Within ML-r²SCAN+rVV10, VS2/1L-MoSi2N4 is found to have a rigid work of separation of 0.3 J/m2.

Within ML-r²SCAN with HSE06 band edges, the nickel vacancy (VNi) in LaNiSb (F-43m) (Δμ at the growth limit of lowest defect ΔHf) (remark: further charges may be stable) is found to have an E_form (EF at midgap) of 0.1 eV.

NaNb3Co12Te6Ru3 (I4/mmm) was studied in ML-r²SCAN, where its predicted electronic band gap equals 0.0 eV.

the Ca2NH(12-32) surface (R-3m) (from the bulk band edges) was studied in ML-HSE, where its IP equals 3.5 eV.

ScPd3(110)/SrSe(100) was studied in ML-r²SCAN+rVV10 with HSE06 band edges (remark: this method failed a lab check), where its Schottky barrier to the conduction band equals 1.0 eV.

Within ML-r²SCAN, Sc4Cr4Te9S3 (R3) (300 K) is found to have a kL (no isotope scattering) of 2.7 W/(m K).

I41/amd Sn(100) on Pm-3m YPd3(111), fit 2 was studied in ML-r²SCAN+rVV10 (remark: this method failed a lab check), where its interfacial work of separation equals 2.3 J/m2.

Within ML-r²SCAN+U, the Rb2Zn3F8(100) surface (C2/m) is found to have a surface energy γ of 0.2 J/m2.